Surrogate-model predictions

Task: estimate the ML-estimated HSE06 result for a nearest-neighbor pair of a H interstitial and P on the O site in β-Ga2O3.
Answer: fixed-charge binding energy (q = 0) 0.98 eV

Q: What does ML-estimated HSE06 give for the Be_C-Ti_C pair in diamond?
A: The pair binding energy for a Fermi level at the conduction band's bottom is -0.87 eV.

Task: estimate the ML-estimated HSE06 result for a nearest-neighbor pair of a Sc_Hf substitution and nitrogen substituting for oxygen in monoclinic HfO2 in P21/c.
Answer: binding energy (attraction positive) for N_O(+3) + Sc_Hf(-1) → N_O–Sc_Hf(+2) 1.29 eV

Task: estimate the ML-predicted HSE06 result for the Ba_Zr-Ga_O complex in monoclinic ZrO2 in P21/c.
Answer: pair binding energy for a Fermi level at the host's own trapped hole's level 1.05 eV

Task: estimate the ML-predicted HSE06 result for Sn substituting for Si in the first coordination shell of a vacant O site in quartz (SiO2) in P3221.
Answer: binding energy (positive if they attract) (Sn_Si(-1) + v_O(0) → Sn_Si–v_O(-1)) 1.89 eV

Task: estimate the estimated HSE06 result for Ga on the Mo sublattice adjacent to one Cl atom in place of a host S atom in bulk 2H-MoS2.
Answer: binding energy (positive if they attract) (Cl_S(0) + Ga_Mo(-2) → Cl_S–Ga_Mo(-2)) 1.55 eV

Task: estimate the ML-predicted HSE06 result for Ti at a C site next to a N interstitial in 4H-SiC.
Answer: binding energy of the 0 complex 0.81 eV

Task: estimate the surrogate HSE06 result for Sr on the In sublattice paired with C substituting for O at nearest-neighbour distance in c-In2O3.
Answer: pair binding energy (C_O(+6) + Sr_In(-1) → C_O–Sr_In(+5)) 2.97 eV